Predictions of a model fitted to DFT for known or invented materials:

ML-r2SCAN+rVV10 run on cubic FeRh(100)/cubic HfO2(110) junction (remark: this method failed a lab check) finished: ideal work of separation = 2.14 J m⁻²